Output of a DFT surrogate (not simulated directly).

ML-DFT (r2SCAN) run on Ti₉RuO₂₀ in Pbcm, no. 57 finished: refraction index = 2.8
ML-hybrid DFT (HSE06) run on SrNiTi₂O₆ in Cmcm, no. 63 finished: refraction index = 2.2